Machine-learning estimates, not calculations

Crystal	Symmetry	System	Theory	Remark	Result
zinc blende CdTe	F-43m, cubic	germanium–yttrium defect pair (Ge_Cd–Y_Cd)	ML-HSE06 hybrid DFT	-	pairing energy (n-type limit, EF = Ec, positive means attraction) 0.2 eV
wurtzite GaN	P63mc	In on Ga's site next to Ti on Ga's site	estimated HSE06 hybrid DFT	shallow levels aren't counted	(+1/0) thermodynamic transition level above the valence band edge 2.88 eV
HfZrO4	Pc, monoclinic	aluminum–tungsten defect pair (Al_Zr–W_Hf), ordered mixed crystal	ML-estimated HSE06 hybrid DFT	shallow levels aren't counted	(-1/-2) thermodynamic transition level above the valence band edge 4.86 eV
alpha-Al2O3	-	vacancy–copper defect pair (Vac_Al–Cu_i)	ML-HSE06 hybrid DFT	shallow levels aren't counted	(0/-1) thermodynamic transition level above the valence band edge 1.96 eV
α-quartz SiO2	P3221, trigonal	gallium–lutetium defect pair (Ga_Si–Lu_Si)	ML-predicted HSE06 hybrid DFT	shallow levels aren't counted	(-1/-2) thermodynamic transition level below the conduction band edge 4.16 eV
c-Si	-	sodium–silicon defect pair (Na_Si–Si_i)	ML-predicted HSE06 hybrid DFT	-	pairing energy (n-type limit, EF = Ec, positive means attraction) 2.46 eV
zinc blende GaAs	F-43m, cubic	phosphorus–tin defect pair (P_Ga–Sn_Ga)	ML-predicted HSE06 hybrid DFT	-	pairing energy (p-type limit, EF = Ev, positive means attraction) -0.57 eV
hexagonal La2O3	-	silicon interstitial migration, q = -2	ML-predicted HSE06 hybrid DFT	-	migration barrier 1.17 eV
hafnon (HfSiO4)	-	scandium–zinc defect pair (Sc_Hf–Zn_Hf)	ML-estimated HSE06 hybrid DFT	-	pairing energy (Sc_Hf (q = -1) + Zn_Hf (q = -1) -> (Sc_Hf-Zn_Hf) (q = -2), positive means attraction) -0.14 eV
rhombohedral perovskite LaAlO3	-	carbon–strontium defect pair (C_Al–Sr_La)	ML-predicted HSE06 hybrid DFT	-	pairing energy (p-type limit, EF = Ev, positive means attraction) 0.38 eV
m-ZrO2	-	magnesium–iron defect pair (Mg_Zr–Fe_i)	surrogate HSE06 hybrid DFT	shallow levels aren't counted	(-1/-2) thermodynamic transition level above the valence band edge 4.29 eV
Au	Fm-3m	Ga migration by the vacancy mechanism, fcc, on Au's site, paired with a vacancy of Au	surrogate r2SCAN meta-GGA	-	migration barrier 0.62 eV